formula, theory, remark, result
"In₀.₁₂₅Al₀.₁₈₇₅Ga₀.₆₈₇₅Sb–Al₀.₀₆₂₅In₀.₉₃₇₅P heterointerface, strained to InP (001)", ML-HSE06 + SOC, this method failed a lab check, conduction band offset ΔEc (positive if lower in In₀.₁₂₅Al₀.₁₈₇₅Ga₀.₆₈₇₅Sb) -0.44 eV
"AlSb₀.₅₆₂₅As₀.₄₃₇₅–In₀.₅₆₂₅Al₀.₃₇₅Ga₀.₀₆₂₅As heterointerface, strained to Cd₀.₀₆₂₅Mg₀.₉₃₇₅Se (110)", ML-HSE06 + SOC, this method failed a lab check, conduction band offset ΔEc (positive if lower in AlAs₀.₄₃₇₅Sb₀.₅₆₂₅) -0.61 eV
"CdSe–Mg₀.₅Cd₀.₅Se heterointerface, strained to InP (001)", ML-HSE06 + SOC, this method failed a lab check, conduction band offset ΔEc (positive if lower in CdSe) 0.60 eV
"In₀.₄₃₇₅Al₀.₃₇₅Ga₀.₁₈₇₅As–Al₀.₁₂₅Ga₀.₈₇₅As₀.₆₂₅Sb₀.₃₇₅ heterointerface, strained to AlAs₀.₇₅Sb₀.₂₅ (001)", ML-HSE06 + SOC, this method failed a lab check, conduction band offset ΔEc (positive if lower in In₀.₄₃₇₅Al₀.₃₇₅Ga₀.₁₈₇₅As) 0.16 eV
"Ga₀.₅Al₀.₅N–Zn₀.₇₅Cd₀.₂₅O heterointerface, strained to ZnO (101̄0)", ML-HSE06 + SOC, this method failed a lab check, conduction band offset ΔEc (positive if lower in Al₀.₅Ga₀.₅N) -1.27 eV
"AlP₀.₀₆₂₅As₀.₉₃₇₅–In₀.₁₂₅Ga₀.₈₇₅As₀.₈₇₅P₀.₁₂₅ heterointerface, strained to ZnSe (001)", ML-HSE06 + SOC, this method failed a lab check, conduction band offset ΔEc (positive if lower in AlAs₀.₉₃₇₅P₀.₀₆₂₅) -0.14 eV
GaAs0.375Sb0.625/In0.625Ga0.375As0.5P0.5 on InP(001), ML-HSE06 + SOC, this method failed a lab check, conduction band offset ΔEc (positive if lower in GaAs₀.₃₇₅Sb₀.₆₂₅) -0.34 eV
"Al₀.₅Ga₀.₅As₀.₉₃₇₅P₀.₀₆₂₅–In₀.₃₇₅Al₀.₅Ga₀.₁₂₅P₀.₉₃₇₅Sb₀.₀₆₂₅ heterointerface, strained to In₀.₆₂₅Al₀.₃₇₅As (001)", ML-HSE06 + SOC, this method failed a lab check, conduction band offset ΔEc (positive if lower in Al₀.₅Ga₀.₅As₀.₉₃₇₅P₀.₀₆₂₅) -0.07 eV